# Learned estimates of DFT results for possibly hypothetical materials (not first-principles results)

When VH2 on AlGaN2(0001) is calculated with ML-r2SCAN meta-GGA, the areal energy density of the interface is 0.49 J/m2. We ran ML-r2SCAN meta-GGA on melt-quenched amorphous B19Fe56Ta25 (remark: a learned potential made the glass; the modulus is about 15% above a fully relaxed glass's) and found that its elastic modulus is 176 GPa. We ran ML-r2SCAN+rVV10 on amorphous Ti86Se14 oxide (remark: a learned potential made the glass) and found that its ρ is 3.98 g/cc. We ran ML-r2SCAN+rVV10 with HSE06 band edges on HfSe2 monolayer contacted by Y(10-10) (remark: this method failed a lab check) and found that its n-type Schottky barrier height is 0.24 eV. We ran ML-r2SCAN meta-GGA on HfN3V2 (space group C2/m, monoclinic) and found that its modulus of rigidity (G) is 164 GPa. We ran ML-r2SCAN meta-GGA on Ba2P4SiTi (space group I-4, tetragonal) and found that its ΔEf is -0.98 eV/atom. When CdF8Sc2 (space group C2/c, monoclinic) is calculated with ML-r2SCAN meta-GGA, the hole effective mass mh* is 7.3 m_0. We ran ML-r2SCAN on a learned potential's paths on Ge diffusing interstitially in Ge2Mn (space group Cmcm, orthorhombic) (path: the easiest) and found that its diffusion barrier is 0.31 eV.